Properties predicted by machine learning for known or invented materials (not simulated directly).

YNi4Al8 (space group #139) by ML-r2SCAN => formation energy from the elements -0.61 eV atom⁻¹